ML-r2SCAN+U shifted to the HSE06 gap gives MnO6SeSr (space group P312) an Abbe coefficient of 23.3.